H₂₆N₂O₄S₂Si₃₁ (P1) | ML-r²SCAN+rVV10 shifted to the HSE06 gap | estimated E_onset − Eg: 0.120 eV